Learned estimates of DFT results:

Calculations on a-ZnO-In₂O₃-MgO-Ga₂O₃ (molar ratio 60:22.5:15:2.5) with ML-r²SCAN+rVV10 (remark: a learned potential made the glass) yield an E_form of -1.79 eV/atom.
Calculations on amorphous Hf48Ba28B24 oxide with ML-r²SCAN+rVV10 (remark: a learned potential made the glass) yield an E_form of -3.40 eV/atom.
Calculations on a-SnO₂-SiO₂-ZrO₂-Ga₂O₃ (molar ratio 61.9:19.6:15.5:3.1) with ML-r²SCAN+rVV10 (remark: a learned potential made the glass) yield an E_form of -2.23 eV/atom.
Calculations on amorphous Fe₇₀B₂₁Si₉ alloy with ML-r2SCAN (remark: a learned potential made the glass) yield an E_form of -0.04 eV/atom.
Calculations on a-WO₃-SiO₂-ZrO₂ (molar ratio 51:29:20) with ML-r²SCAN+rVV10 (remark: a learned potential made the glass) yield an E_form of -2.64 eV/atom.
With ML-r²SCAN+rVV10, we obtain for a-SiO₂-Al₂O₃-CaO (molar ratio 77.4:19:3.6) (remark: a learned potential made the glass) an E_form of -3.03 eV/atom.
Calculations on a-La₂O₃-HfO₂-ZrO₂ (molar ratio 34.2:45.6:20.1) with ML-r²SCAN+rVV10 (remark: a learned potential made the glass) yield an E_form of -3.76 eV/atom.
Calculations on amorphous Hf₃₈Fe₃₂Si₁₉B₁₁ alloy with ML-r2SCAN (remark: a learned potential made the glass) yield an E_form of -0.25 eV/atom.
With ML-r2SCAN, we obtain for amorphous Fe₆₅Y₂₁Si₁₄ alloy (remark: a learned potential made the glass) an E_form of -0.05 eV/atom.
Calculations on a-Si₀.₇₅Al₀.₁₉B₀.₀₆O₀.₇₅N₀.₇₅ with ML-r²SCAN+rVV10 (remark: a learned potential made the glass) yield an E_form of -1.94 eV/atom.
With ML-r²SCAN+rVV10, we obtain for amorphous Ge35Al20S21P24 (remark: a learned potential made the glass) an E_form of -0.45 eV/atom.
With ML-r²SCAN+rVV10, we obtain for amorphous Al67Ge23Zr10 oxide (remark: a learned potential made the glass) an E_form of -2.88 eV/atom.
With ML-r²SCAN+rVV10, we obtain for a-ZnO-GeO₂-Al₂O₃ (molar ratio 79.2:16.7:4.2) (remark: a learned potential made the glass) an E_form of -1.75 eV/atom.
With ML-r²SCAN+rVV10, we obtain for a-HfO₂-BaO (molar ratio 64:36) (remark: a learned potential made the glass) an E_form of -3.59 eV/atom.
With ML-r²SCAN+rVV10, we obtain for a-Bi₂O₃-TeO₂-GeO₂ (molar ratio 58.7:25.4:15.9) (remark: a learned potential made the glass) an E_form of -1.34 eV/atom.
Calculations on amorphous H53In27B20 at 2.169 g/cm³ with ML-r²SCAN+rVV10 (remark: a learned potential made the glass) yield an E_form of 0.09 eV/atom.
With ML-r²SCAN+rVV10, we obtain for a-Bi₂O₃-SnO₂-HfO₂ (molar ratio 28.2:53.8:17.9) (remark: a learned potential made the glass) an E_form of -1.96 eV/atom.
With ML-r2SCAN, we obtain for amorphous Ni₅₆Ca₂₆La₁₈ alloy (remark: a learned potential made the glass) an E_form of -0.08 eV/atom.
Calculations on amorphous W65Lu18Hf17 oxide with ML-r²SCAN+rVV10 (remark: a learned potential made the glass) yield an E_form of -2.67 eV/atom.
Calculations on a-SnO₂-WO₃-Ga₂O₃ (molar ratio 65.6:26.9:7.5) with ML-r²SCAN+rVV10 (remark: a learned potential made the glass) yield an E_form of -1.89 eV/atom.
Calculations on amorphous Si59Mg41 oxynitride with 16% N with ML-r²SCAN+rVV10 (remark: a learned potential made the glass) yield an E_form of -2.66 eV/atom.
Calculations on a-B₆₅P₃₅ with ML-r2SCAN (remark: a learned potential made the glass) yield an E_form of -0.08 eV/atom.
Calculations on amorphous Fe₄₆La₄₂Lu₁₂ alloy with ML-r2SCAN (remark: a learned potential made the glass) yield an E_form of 0.13 eV/atom.
Calculations on a-Te₇₆Ge₁₄In₁₀ with ML-r²SCAN+rVV10 (remark: a learned potential made the glass) yield an E_form of -0.02 eV/atom.
With ML-r²SCAN+rVV10, we obtain for amorphous In56W26Mg18 oxide (remark: a learned potential made the glass) an E_form of -2.12 eV/atom.
Calculations on a-Te₇₈Ge₁₆S₆ with ML-r²SCAN+rVV10 (remark: a learned potential made the glass) yield an E_form of 0.07 eV/atom.
Calculations on a-Ge₄₉Te₂₈Ni₂₃ with ML-r²SCAN+rVV10 (remark: a learned potential made the glass) yield an E_form of 0.00 eV/atom.
Calculations on a-Fe₇₆H₂₄ (2.090 g/cc) with ML-r²SCAN+rVV10 (remark: a learned potential made the glass) yield an E_form of 0.18 eV/atom.
With ML-r²SCAN+rVV10, we obtain for a-HfO₂-SrO (molar ratio 62:38) (remark: a learned potential made the glass) an E_form of -3.60 eV/atom.
Calculations on a-SiO₁.₃₆N₀.₄₃ with ML-r²SCAN+rVV10 (remark: a learned potential made the glass) yield an E_form of -2.41 eV/atom.
Calculations on amorphous Fe₆₇Zr₃₃ alloy with ML-r2SCAN (remark: a learned potential made the glass) yield an E_form of 0.02 eV/atom.
With ML-r²SCAN+rVV10, we obtain for a-BaO-Al₂O₃-La₂O₃-Y₂O₃ (molar ratio 51.9:20:14.8:13.3) (remark: a learned potential made the glass) an E_form of -3.39 eV/atom.